* In₀.₁₂₅Al₀.₁₈₇₅Ga₀.₆₈₇₅Sb/Al₀.₄₃₇₅Ga₀.₅₆₂₅As₀.₃₁₂₅Sb₀.₆₈₇₅ heterostructure (substrate: GaSb(001)): ML-HSE06 with spin–orbit coupling (remark: this method failed a lab check) hole barrier from the first layer into the second 0.22 eV
* In0.0625Al0.9375As0.9375Sb0.0625/GaP on Al0.75Ga0.25P(110): ML-HSE06 with spin–orbit coupling (remark: this method failed a lab check) hole barrier from the first layer into the second 0.41 eV
* Al₀.₅₆₂₅Ga₀.₄₃₇₅As₀.₆₈₇₅P₀.₃₁₂₅/In₀.₅₆₂₅Al₀.₁₂₅Ga₀.₃₁₂₅P heterostructure (substrate: GaAs(001)): ML-HSE06 with spin–orbit coupling (remark: this method failed a lab check) hole barrier from the first layer into the second 0.12 eV
* In0.25Ga0.75As/Al0.75Ga0.25As0.5P0.5 on GaAs(001): ML-HSE06 with spin–orbit coupling (remark: this method failed a lab check) hole barrier from the first layer into the second 0.70 eV
* In0.25Al0.375Ga0.375As/In0.75Ga0.25P on GaAs(110): ML-HSE06 with spin–orbit coupling (remark: this method failed a lab check) hole barrier from the first layer into the second 0.27 eV
* In₀.₇₅Al₀.₁₈₇₅Ga₀.₀₆₂₅As₀.₇₅Sb₀.₂₅/In₀.₁₂₅Al₀.₃₁₂₅Ga₀.₅₆₂₅Sb heterostructure (substrate: InAs₀.₈₇₅P₀.₁₂₅(001)): ML-HSE06 with spin–orbit coupling (remark: this method failed a lab check) hole barrier from the first layer into the second -0.42 eV
* AlₓGa₁₋ₓSb (x = 0.875)/InAs heterostructure (substrate: In₀.₃₁₂₅Ga₀.₆₈₇₅Sb(001)): ML-HSE06 with spin–orbit coupling (remark: this method failed a lab check) hole barrier from the first layer into the second 0.12 eV
* InP/Al0.1875Ga0.8125As0.5625Sb0.4375 on InP(001): ML-HSE06 with spin–orbit coupling (remark: this method failed a lab check) hole barrier from the first layer into the second -0.72 eV
* GaP0.4375Sb0.5625/In0.625Al0.375As on GaAs0.0625Sb0.9375(001): ML-HSE06 with spin–orbit coupling (remark: this method failed a lab check) hole barrier from the first layer into the second 0.52 eV
* MgSe₁₋ₓTeₓ (x = 0.8125)/MgTe heterostructure (substrate: MgTe(001)): ML-HSE06 with spin–orbit coupling (remark: this method failed a lab check) hole barrier from the first layer into the second -0.02 eV
* In₀.₈₁₂₅Ga₀.₁₈₇₅As₀.₄₃₇₅P₀.₅₆₂₅/InₓGa₁₋ₓAs (x = 0.625) heterostructure (substrate: InP(001)): ML-HSE06 with spin–orbit coupling (remark: this method failed a lab check) hole barrier from the first layer into the second -0.24 eV
* Al₀.₇₅Ga₀.₂₅As₀.₃₁₂₅P₀.₅₆₂₅Sb₀.₁₂₅/Si₁₋ₓSnₓ (x = 0.09375) heterostructure (substrate: Ge(110)): ML-HSE06 with spin–orbit coupling (remark: this method failed a lab check) hole barrier from the first layer into the second -0.47 eV
* GaAs₁₋ₓPₓ (x = 0.5)/AlP heterostructure (substrate: In₀.₂₅Ga₀.₇₅As(110)): ML-HSE06 with spin–orbit coupling (remark: this method failed a lab check) hole barrier from the first layer into the second 0.74 eV
* In₀.₉₃₇₅Al₀.₀₆₂₅As₀.₉₃₇₅Sb₀.₀₆₂₅/CdS₁₋ₓSeₓ (x = 0.625) heterostructure (substrate: Cd₀.₆₈₇₅Mg₀.₃₁₂₅Se(001)): ML-HSE06 with spin–orbit coupling (remark: this method failed a lab check) hole barrier from the first layer into the second 1.02 eV
* In₀.₈₇₅Al₀.₁₂₅P₀.₉₃₇₅Sb₀.₀₆₂₅/In₀.₅Al₀.₁₈₇₅Ga₀.₃₁₂₅As₀.₅₆₂₅P₀.₄₃₇₅ heterostructure (substrate: InP(001)): ML-HSE06 with spin–orbit coupling (remark: this method failed a lab check) hole barrier from the first layer into the second -0.11 eV
* InₓGa₁₋ₓAs (x = 0.8125)/GaAs heterostructure (substrate: In₀.₃₇₅Al₀.₆₂₅As(001)): ML-HSE06 with spin–orbit coupling (remark: this method failed a lab check) hole barrier from the first layer into the second 0.03 eV
* Al₀.₈₇₅Ga₀.₁₂₅As₀.₆₂₅P₀.₃₇₅/GaAs heterostructure (substrate: GaAs(001)): ML-HSE06 with spin–orbit coupling (remark: this method failed a lab check) hole barrier from the first layer into the second -0.64 eV
* In0.5625Al0.4375As0.1875P0.75Sb0.0625/Si0.96875Ge0.03125 on Si0.75Ge0.25(001): ML-HSE06 with spin–orbit coupling (remark: this method failed a lab check) hole barrier from the first layer into the second 0.16 eV
* In0.625Ga0.375As/In0.6875Ga0.3125As0.5P0.5 on GaAs(001): ML-HSE06 with spin–orbit coupling (remark: this method failed a lab check) hole barrier from the first layer into the second 0.27 eV
* AlₓGa₁₋ₓSb (x = 0.5)/InₓGa₁₋ₓP (x = 0.125) heterostructure (substrate: InP(001)): ML-HSE06 with spin–orbit coupling (remark: this method failed a lab check) hole barrier from the first layer into the second 0.72 eV
* InAs₁₋ₓPₓ (x = 0.6875)/Al₀.₉₃₇₅Ga₀.₀₆₂₅As₀.₅Sb₀.₅ heterostructure (substrate: In₀.₁₂₅Al₀.₈₇₅Sb(001)): ML-HSE06 with spin–orbit coupling (remark: this method failed a lab check) hole barrier from the first layer into the second -0.16 eV
* InₓAl₁₋ₓP (x = 0.75)/In₀.₅₆₂₅Al₀.₃₁₂₅Ga₀.₁₂₅P heterostructure (substrate: GaAs(001)): ML-HSE06 with spin–orbit coupling (remark: this method failed a lab check) hole barrier from the first layer into the second 0.11 eV
* Al0.625Ga0.375P/Al0.0625Ga0.9375As0.75P0.25 on GaAs(001): ML-HSE06 with spin–orbit coupling (remark: this method failed a lab check) hole barrier from the first layer into the second -0.57 eV
* AlAs0.8125P0.1875/In0.4375Al0.5625As0.5P0.5 on GaAs(001): ML-HSE06 with spin–orbit coupling (remark: this method failed a lab check) hole barrier from the first layer into the second -0.17 eV